Surrogate-model predictions for known or invented materials (not simulated directly)

When Ir<sub>4</sub>AlSe<sub>8</sub> [F-43m, #216] is calculated with ML-r2SCAN+rVV10, the N(E<sub>F</sub>) is 0.74 per eV per atom.

We ran ML-r2SCAN on Mg<sub>8</sub>Sc<sub>3</sub> [R-3m, #166] and found that its L* (CIELAB colour) is 82.8.

We ran ML-r2SCAN on Zr<sub>4</sub>Hf<sub>4</sub>N<sub>5</sub> [P2<sub>1</sub>2<sub>1</sub>2<sub>1</sub>, #19] and found that its σ<sub>abs</sub>/V for a small spherical nanoparticle in water at λ = 700–1350 nm is 5.91 μm²/μm³.

When Pb<sub>4</sub>GeF<sub>10</sub> [R-3m, #166] is calculated with ML-r2SCAN, the energy separation between the two highest valence bands is 0.769 eV.